Rough figures, taken from calculations and perturbed at random

Crystal	Symmetry	Case	Method	Remark	Result
alpha-Al2O3	R-3c, #167	Mg substitutional on Al neighboring a N substitutional on O (Mg_Al–N_O)	approximate DFT-HSE06	Mg_Al–N_O(-2) is lower with its parts further apart	pair binding energy for Fermi energy at mid-gap (energy released on pairing) -0.81 eV
diamond cubic Si	Fd-3m	Sn on Si's site next to interstitial Cr	approximate DFT-HSE06	-	pair binding energy for Fermi energy at the conduction band edge (energy released on pairing) 0.02 eV